| crystal | symmetry | case | method | remark | result |
|---|---|---|---|---|---|
| monoclinic Cs2HfO2F4(010) surface | No. 5 | from the bulk band edges | ML-hybrid DFT (HSE06) | - | ionization potential (IP) 5.71 eV |
| Nb3Se4(10-10) [P63/m]/C(111) [Fd-3m] stack | - | - | ML-r2SCAN+rVV10 with HSE06 band edges | this method failed a lab check | n-type Schottky barrier 3.88 eV |